ML estimates for possibly hypothetical materials (not first-principles results)

1. Ca18Ti2Ga6Si10Sn3 [Immm]: ML-DFT-HSE06 predicted band gap 0.00 eV
2. Ti4CaSe8 [R-3m]: ML-DFT-HSE06 predicted band gap 0.00 eV
3. Sn2Ba5CsSb2P3 [P-4]: ML-DFT-HSE06 predicted band gap 1.03 eV
4. BeS [Pnma]: ML-DFT-HSE06 predicted band gap 4.18 eV
5. ScCeO4 [R-3m]: ML-DFT-HSE06 predicted band gap 2.88 eV
6. Ga2CdI2Br2 [C2/m]: ML-DFT-HSE06 predicted band gap 2.82 eV
7. Ga4Al2Te3As2Se3 [P-1]: ML-DFT-HSE06 predicted band gap 1.69 eV
8. Cu4MnSi2S7 [P212121]: ML-DD-RSH-CAM with spin-orbit coupling predicted band gap 3.27 eV
9. Rb3H2I [P-3m1]: ML-DFT-HSE06 predicted band gap 4.07 eV
10. MnYCsCl6 [C2]: ML-DFT-HSE06 predicted band gap 5.31 eV
11. Np7Te12Rh [P4/mmm]: ML-DFT-HSE06 predicted band gap 0.00 eV
12. Cd2As2O7 [P21]: ML-DFT-HSE06 predicted band gap 3.68 eV
13. Ba2Zn2Zr2Ga2O6SeMo [P2_1/m]: ML-HSE06+D3 predicted band gap 0.33 eV
14. Ag3F4 [C2/m]: ML-DFT-HSE06 predicted band gap 0.38 eV
15. Ni2VSrNaTe4 [P4mm]: ML-DFT-HSE06 predicted band gap 0.00 eV
16. ScBa3B2N2 [P-62m]: ML-DFT-HSE06 predicted band gap 0.00 eV